Estimated by a model fitted to DFT

| Crystal | Symmetry | Case | Theory | Result |
|---|---|---|---|---|
| C | Fd-3m | +2 state of interstitially diffusing Co, diamond-cubic | surrogate r2SCAN | activation energy for migration 1.06 eV |
| ZnTe | F-43m | Au interstitial [-1], zinc-blende | ML-HSE06 | migration energy 0.72 eV |